Estimates, from a fitted model

Columns: ML-estimated elastic stiffness constant C12 [GPa]; ML-estimated melting point T_m [K]; ML-estimated energy of formation [eV/atom]; ML-estimated maximum zone-centre phonon frequency [meV]
MoBP₃Co = 100, 1612, -0.55, 79.4
Cs₀.₈Rb₀.₂Cl = 9.0, 886, -2.29, 15.6
Sn7Te3 = 26.2, 676, -0.18, 16.1
Fe₀.₅₉Mn₀.₄₁ (Fm3̄m, #225) = 102, 1559, -0.03, 38.1
Ni₃.₀₄Ge₀.₇₄₈Si₀.₁₃₂V₀.₀₈ = 152, 1410, -0.30, 39.9
Sc₂FeO₄ = 141, 2191, -3.19, 83.2
Li₀.₄Na₀.₆Ir₀.₃₅Al₀.₁₅Co₀.₅O₂ (R3̄m, #166) = 88, 1336, -1.71, 84.5
MgBi = 31.1, 745, -0.27, 23.3